Neural-network predictions for materials that may not exist (not calculations)

ML-DFT-r2SCAN run on InAs(100)–ErPt3 interface finished: specific interfacial energy = 0.52 J/m2